formula; symmetry; system; method; remark; result
a-GeON (37.4 at.% Ge, 38.2 at.% O and 24.4 at.% N); -; -; ML-r2SCAN with HSE06's shift; "a learned potential made the glass; this method failed a lab check"; predicted Tauc gap 3.38 eV
tetragonal Ga4Pd3Y(101) slab; P4/mmm, tetragonal; -; ML-DFT (r2SCAN); -; surface energy 1.22 J/m²
ZnAlSbTe; Pmc21; (110) surface, from the bulk band edges; ML-r2SCAN+rVV10; -; ionization energy 5.06 eV
KHoO2; R-3m; (0001) surface; ML-DFT (r2SCAN); -; surface energy 0.78 J/m²